Output of a DFT surrogate for real and hypothetical materials (not simulated directly):

ML-r2SCAN meta-GGA run on Tl4Nb2S11 in C2 (remark: without LO-TO splitting) finished: ω_max(Γ) = 506 cm⁻¹
ML-r2SCAN meta-GGA run on Sc2Co(0 0 1) slab in Cmcm finished: work function φ = 3.4 eV
ML-DFT (PBEsol) run on Ba4ScSbO8 in Fdd2 finished: predicted E_gap = 3.1 eV
ML-r2SCAN meta-GGA run on BaPt4B4 in I4/m finished: predicted E_gap = 0.0 eV
ML-HSE06 hybrid DFT run on LiPH2S2 in C2/m, P-on-Li antisite (P_Li) (remark: further charges may be stable) finished: (+1/0) CTL above the VBM = 1.8 eV
ML-r2SCAN meta-GGA run on BaSr(SO4)2 in P-1 finished: rigidity modulus = 26 GPa
ML-r2SCAN+rVV10 run on Mn5Te3 in R3 finished: formation energy = -0.2 eV/atom
ML-r2SCAN meta-GGA run on N3O4 in Fd-3m finished: bulk modulus = 17 GPa
ML-r2SCAN+rVV10 with HSE06 band edges run on Au3NbTe4 in P-43m, Ta-for-Nb substitution (Ta_Nb) (remark: further charges may be stable) finished: (0/-1) CTL above the VBM = 1.4 eV
ML-HSE06 hybrid DFT run on K9CdB3SbP6 in Pnma, interstitial K (K_i) (remark: further charges may be stable) finished: (+1/0) CTL above the VBM = 1.6 eV
ML-r2SCAN meta-GGA run on bcc Nb, Ge as a dilute alloying solute finished: E_sol relative to the pure solute element = -1.0 eV
ML-r2SCAN meta-GGA run on Pt in Fm-3m, Cr as a dilute alloying solute finished: E_sol relative to the pure solute element = -1.5 eV
ML-r2SCAN+rVV10 run on DyTa3S6 in P63/m finished: κ_L (avg., isotopically pure, 300 K, r2SCAN-BTE) = 11 W m⁻¹ K⁻¹
ML-r2SCAN+rVV10 run on bilayer MnBr2 (remark: this method failed a lab check) finished: work of adhesion (W_ad) = 0.20 J/m²
ML-r2SCAN+rVV10 run on a-Ge46Sb17Se12Te25 (remark: a learned potential made the glass) finished: ΔE_form = 0.1 eV/atom
ML-r2SCAN meta-GGA run on VBO4 in I41/amd, temperature: 300 finished: κ_L (avg., isotopically pure, 300 K, r2SCAN-BTE) = 23 W m⁻¹ K⁻¹
ML-r2SCAN meta-GGA run on Li12Br3N2F3 in P-1 finished: formation energy = -1.7 eV/atom
ML-r2SCAN+rVV10 run on MgZnSe2 in P-4m2, neutral Se vacancy, Se-rich finished: formation energy = 4.2 eV
ML-r2SCAN+rVV10 with HSE06 band edges run on monolayer WSe2/CoSi2(111) interface (remark: this method failed a lab check) finished: Φ_Bn = 1.5 eV
ML-r2SCAN meta-GGA run on La2Ni4BiAs3 in P-4m2 finished: plasma frequency = 3.4 eV
ML-r2SCAN+U run on Ca9Ac3Ti12Ni6O44 in P-6m2 finished: plasma frequency = 0.6 eV
ML-r2SCAN+rVV10 with HSE06 band edges run on Pnma LaAsTe(001) on P-3m1 La2O2S(01-11) finished: E_v(LaAsTe) - E_v(La2O2S) = 2.4 eV
ML-r2SCAN meta-GGA run on Rh3Te2–Si(110) interface, with Se segregated at the interface finished: specific interfacial energy = -0.8 J/m²
ML-r2SCAN+rVV10 run on Cs3MnOs7I20 in R-3c finished: m_h = 5 m_e
ML-r2SCAN meta-GGA run on Cs2GeTe3 in Cc finished: formation energy = -0.8 eV/atom
ML-r2SCAN meta-GGA run on amorphous SiO2/HfO2 with an oxide layer of 50% Ce and 50% Sr (remark: a learned potential made the glass; this method failed a lab check; the HfO2 is largely crystalline) finished: threshold voltage shift ΔV_th = -0.73 V
ML-r2SCAN meta-GGA run on a-HfBOxNy (Hf:B = 59:41, O:N = 76:24) (remark: a learned potential made the glass) finished: low-frequency dielectric constant = 15
ML-r2SCAN with HSE06 band edges run on Mg2InAlS4 in I-42m, N-for-S substitution (N_S), in the growth that favours it most (remark: further charges may be stable) finished: ΔH_f (E_F = E_VBM + E_g/2) = 1.8 eV
an ML model of a dielectric-dependent hybrid with spin–orbit coupling run on β-Al1.25Ga0.75O3/β-In0.25Ga1.75O3 on β-AlGaO3(010) (remark: this method failed a lab check) finished: E_c(β-In0.25Ga1.75O3) - E_c(β-Al1.25Ga0.75O3) = -1.7 eV
ML-r2SCAN+rVV10 run on bilayer Ta3Cl8 (remark: this method failed a lab check) finished: work of adhesion (W_ad) = 0.23 J/m²
an ML model of a dielectric-dependent hybrid with spin–orbit coupling run on β-(Al0.625Ga0.375)2O3/β-Ga2O3 heterostructure, pseudomorphic on β-Sc2O3(−201) (remark: this method failed a lab check) finished: E_v(β-Al1.25Ga0.75O3) - E_v(β-Ga2O3) = -0.2 eV
ML-HSE06 with spin–orbit coupling run on SiGe (Ge content 15.625%)/ZnSe heterostructure, pseudomorphic on InAs0.25P0.75(001) (remark: this method failed a lab check) finished: E_v(Si0.84375Ge0.15625) - E_v(ZnSe) = 0.9 eV